Rough figures, taken from calculations and perturbed at random.

The value we adopt for the approximate DFT-r2SCAN migration barrier in all three dimensions of Hf migration by the interstitial mechanism in Ge (Fd-3m, diamond-cubic, charge +2, unpaired electrons: 2) is 1.46 eV.
The approximate DFT-HSE06 migration barrier along [1 0 0] for Co diffusing interstitially in hafnium zirconate (HfZrO₄) (#7, ordered ferroelectric, q=+3) (remark: At the highest saddle the closed shell isn't the lowest electronic state; If the spin changes on the way, to 2 unpaired electrons, the barrier in r2SCAN in the smaller cell could be as low as 3.18 eV; If the spin changes on the way, to 4 unpaired electrons, the barrier in r2SCAN could be as low as 2.86 eV; If the spin changes on the way, to 4 unpaired electrons, the barrier in HSE06 could be as low as 2.88 eV) is 3.86 eV.
For a system consisting of H diffusing interstitially in tin(II) oxide (SnO) (#129, tetragonal, q=+1), the approximate DFT-HSE06 migration energy barrier Em parallel to the (0 0 1) plane is 0.7 eV.
As for vacancy-assisted diffusion of substitutional Al on Si sites in elemental silicon (Si) (#227, diamond-cubic, q=-1) (remark: In r2SCAN, at the lowest form, the triplet lies only +0.06 eV from the closed shell before it relaxes, and it has a path only in the smaller cell), the migration barrier in all three dimensions with approximate DFT-HSE06 comes out at 1.77 eV.
Density functional theory with approximate DFT-r2SCAN puts the migration barrier along [0 0 1] for Zr migration by the interstitial mechanism in HfSiO4 (I41/amd, zircon-type, charge +2) at about 0.23 eV.
For Ga diffusing interstitially in zinc monoxide (ZnO) (#186, wurtzite, q=+3) (remark: In r2SCAN a form with the displaced host atom further from the guest, or the host further rearranged, lies up to 0.3 eV below the lowest compact form), the migration energy barrier Em parallel to the (0 0 1) plane expected from approximate DFT-HSE06 is 1.5 eV.
Method: approximate DFT-r2SCAN; property: migration barrier in all three dimensions; structure: Sb diffusing interstitially in SiGe (#216, ordered zinc-blende, q=+1) (remark: In r2SCAN a form with the displaced host atom further from the guest, or the host further rearranged, lies up to 0.2 eV below the lowest compact form; In r2SCAN the search met a form with two or more host atoms on other elements' sites, 1.3 eV under the path's top); value: 0.7 eV.
For Si diffusing interstitially in yttrium(III) fluoride (YF₃) (#62, orthorhombic, q=0), the approximate DFT-HSE06 migration barrier along [0 1 0] is 0.72 eV.
For a system consisting of Sc migration by the vacancy mechanism in HfO2 (P21/c, monoclinic, on Hf's site, paired with a vacancy of Hf, charge -5) (remark: The guest and the vacancy have formal charges of one sign, so they may repel, and be kept together only by the definition), the approximate DFT-HSE06 migration barrier along [0 0 1] is about 2.19 eV.
At the approximate DFT-r2SCAN level, the migration barrier along [0 0 1] for C diffusing interstitially in germanium oxide (GeO₂) (#136, rutile, q=+4) is 1.26 eV.
Q: What is the approximate DFT-r2SCAN migration barrier in all three dimensions for Cr diffusing interstitially in boron monoarsenide (BAs) (#216, zinc-blende, q=+1, unpaired electrons: 5)? A: about 1.75 eV.
With the approximate DFT-r2SCAN functional, the migration barrier in all three dimensions for Na diffusing interstitially in zinc(II) sulfide (ZnS) (#216, zinc-blende, q=+1) works out to about 0.85 eV.
The table lists the approximate DFT-r2SCAN migration barrier in all three dimensions for Al diffusing interstitially in boron nitride (BN) (#216, zinc-blende, q=+3) as about 2.8 eV.
The approximate DFT-HSE06 result for the migration barrier in all three dimensions of Al migration by the interstitial mechanism in MgO (Fm-3m, rock-salt, charge +1) is about 1.2 eV.
Within approximate DFT-HSE06, the migration barrier in all three dimensions for Al diffusing interstitially in zinc telluride (ZnTe) (#216, zinc-blende, q=+3) (remark: In r2SCAN a form with the displaced host atom further from the guest, or the host further rearranged, lies up to 0.5 eV below the lowest compact form) comes to about 0.71 eV.
What does approximate DFT-HSE06 give for the migration barrier along [0 0 1] of Li diffusing interstitially in hafnium dioxide (HfO₂) (#29, polar orthorhombic, q=+1)? 1.17 eV.
The approximate DFT-HSE06 prediction for the migration energy barrier Em parallel to the (0 1 0) plane of Zr migration by the vacancy mechanism in HfO2 (Pca21, polar orthorhombic, on Hf's site, paired with a vacancy of Hf, charge -4) (remark: The r2SCAN search in 96 sites also met a path whose top is at only about 2.3 eV) is 3.02 eV.
Entry for Ti diffusing interstitially in boron monoarsenide (BAs) (#216, zinc-blende, q=+1, unpaired electrons: 3) (remark: If the spin changes on the way, to 1 unpaired electrons, the barrier in r2SCAN could be as low as 2.75 eV; If the spin changes on the way, to 1 unpaired electrons, the barrier in HSE06 could be as low as 2.76 eV): approximate DFT-HSE06 migration barrier in all three dimensions = about 3.34 eV.
